Estimated by a model fitted to DFT

At the surrogate HSE06 level, the Zr_Hf-V_Hf complex in HfSiO4 in I41/amd (remark: shallow levels aren't counted) shows a transition level above valence band (0/-2) of 1.74 eV.
At the surrogate r2SCAN level, the Ti_Zn–V_Zn complex in charge state 0 in wurtzite ZnO shows a migration energy of 1.54 eV.
According to estimated r2SCAN, migration of interstitial W in GaSb in F-43m (zinc-blende, charge 0) has a rate-limiting migration barrier of 0.97 eV.
At the ML-predicted HSE06 level, the complex formed by a vanadium interstitial defect and Ga-site Lu in CuAu-type InGaAs2 (modeled as an ordered alloy) shows a complex binding energy for (Lu_{Ga}–vanadium_{i})^+1 from Lu_{Ga}^0 + vanadium_{i}^+1 (energy cost of separating the pair) of 0.27 eV.
According to ML-r2SCAN, substitutional Na on the Ga sublattice diffusing with a Ga vacancy [-5] in wurtzite GaN has a hopping barrier for long-range diffusion of 2.24 eV.
According to ML-HSE06, a complex of the Hf vacancy and interstitial Ni in monoclinic HfO2 (remark: shallow levels aren't counted) has a thermodynamic +1/0 level above the valence band of 1.51 eV.
At the ML-HSE06 level, Cu atom at an interstitial site in charge state +2 in MgO in Fm-3m (rock-salt) shows a kinetic barrier to long-range diffusion of 0.72 eV.
According to ML-predicted HSE06, Li on the Al sublattice in the first coordination shell of Y substituting for Al in α-Al2O3 has a stabilization energy of the pair in Li_Al(-1) + Y_Al(0) → Li_Al–Y_Al(-1) of 0.53 eV.
At the ML-HSE06 level, the B_Ge-Ba_Ge complex in zinc-blende SiGe in F-43m (an ordered alloy) shows a binding energy (attraction positive) for B_Ge(-1) + Ba_Ge(0) → B_Ge–Ba_Ge(-1) of 0.72 eV.
According to estimated r2SCAN, Se migration by the interstitial mechanism in AlAs in F-43m (zinc-blende, charge +1) has an energy barrier for diffusion (excluding formation) of 1.38 eV.
According to estimated HSE06, substitutional C on the N sublattice diffusing with a N vacancy in the +2 charge state in Si3N4 in P63/m (β-phase) has a migration energy of 3.95 eV.
At the ML-HSE06 level, the Ag_Zn-P_Te pair in cubic ZnTe shows a neutral binding energy of 0.18 eV.
At the estimated HSE06 level, a nearest-neighbor pair of a Fe atom occupying a Hf site and Al on the Hf site in HfZrO4 in Pc (an ordered alloy) shows a charge-neutral pair binding energy of 0.53 eV.
At the ML-predicted HSE06 level, a complex of Au in place of one Si atom and Sc substituting for Si in 4H-SiC (remark: shallow levels aren't counted) shows a position of the -1/-2 level above the VBM of 1.3 eV.
At the ML-predicted HSE06 level, a single Si atom replacing Zr adjacent to Li at a site normally held by Zr in baddeleyite (ZrO2) shows a reaction energy gain for Li_Zr(-3) + Si_Zr(0) → Li_Zr–Si_Zr(-3) of 0.9 eV.
At the surrogate HSE06 level, a nearest-neighbor pair of S replacing a N atom and a La_Al substitution in wurtzite AlN in P63mc (remark: shallow levels aren't counted) shows a E(+2/+1) − E_VBM of 0.19 eV.